InGaAs (In content 18.75%)/AlGaAs (Al content 87.5%) on AlAs(110) by ML-HSE06 with spin–orbit coupling (remark: this method failed a lab check) => band offset CBM(Al0.875Ga0.125As) − CBM(In0.1875Ga0.8125As) 0.34 eV
InP/Zn0.75Cd0.1875Mg0.0625S0.375Se0.625 on GaAs0.75Sb0.25(110) by ML-HSE06 with spin–orbit coupling (remark: this method failed a lab check) => band offset CBM(Zn0.75Cd0.1875Mg0.0625S0.375Se0.625) − CBM(InP) 0.02 eV
HgMgSe (Hg content 62.5%)/AlAsSb (Sb content 50%) on InP(001) by ML-HSE06 with spin–orbit coupling (remark: this method failed a lab check) => band offset CBM(AlAs0.5Sb0.5) − CBM(Hg0.625Mg0.375Se) 1.28 eV
In0.25Al0.75As0.75Sb0.25/AlPSb (Sb content 56.25%) on In0.375Ga0.625As(001) by ML-HSE06 with spin–orbit coupling (remark: this method failed a lab check) => band offset CBM(AlP0.4375Sb0.5625) − CBM(In0.25Al0.75As0.75Sb0.25) -0.21 eV
In0.625Ga0.375As0.875Sb0.125/InAs on GaSb(001) by ML-HSE06 with spin–orbit coupling (remark: this method failed a lab check) => band offset CBM(InAs) − CBM(In0.625Ga0.375As0.875Sb0.125) -0.04 eV
InGaSb (In content 18.75%)/AlAsSb (Sb content 56.25%) on In0.75Al0.25As(001) by ML-HSE06 with spin–orbit coupling (remark: this method failed a lab check) => band offset CBM(AlAs0.4375Sb0.5625) − CBM(In0.1875Ga0.8125Sb) 0.15 eV
Al0.5625Ga0.4375P/Ge on Si0.5Ge0.5(001) by ML-HSE06 with spin–orbit coupling (remark: this method failed a lab check) => band offset CBM(Ge) − CBM(Al0.5625Ga0.4375P) 0.28 eV
GaAs/InGaAs (In content 93.75%) on GaAs(001) by ML-HSE06 with spin–orbit coupling (remark: this method failed a lab check) => band offset CBM(In0.9375Ga0.0625As) − CBM(GaAs) -0.59 eV